Surrogate-model predictions

crystal, space group, system, method, remark, result
monoclinic ZrO2, P21/c, K_i defect and Be at a site normally held by Zr on neighbouring sites, ML-estimated HSE06, shallow levels aren't counted, energy of the +1/-1 transition below the conduction band bottom 3.98 eV
polar orthorhombic HfO2, -, substitutional Cd on the Hf site directly beside the K_i defect, estimated HSE06, -, reaction energy gain for Cd_Hf(-2) + K_i(+1) → Cd_Hf–K_i(-1) 0.9 eV
diamond cubic Si, Fd-3m, Bi at a site normally held by Si next to Cu at an interstitial site, ML-predicted HSE06, -, binding energy (positive if they attract) (between neutral defects) 0.31 eV
4H-SiC, -, Sn_C-Si_i complex, ML-HSE06, shallow levels aren't counted, location of ε(+2/+1) above the valence band edge 2.12 eV
wurtzite GaN, -, K on the Ga site paired with K at a Ga site, ML-estimated HSE06, -, binding energy with pair and constituents neutral 1.86 eV
bulk 2H-MoS2, -, nearest-neighbor pair of Mo in place of one S atom and Hf in place of one Mo atom, ML-predicted HSE06, shallow levels aren't counted, E(+1/0) − E_VBM 0.01 eV
α-Al2O3, -, Si atom at an interstitial site [+2], ML-predicted r2SCAN, -, rate-limiting migration barrier 2.53 eV
AlN, P63mc, "Li on Al moving with a neighbouring V_Al in the -5 charge state, wurtzite", ML-estimated r2SCAN, -, migration barrier 2.11 eV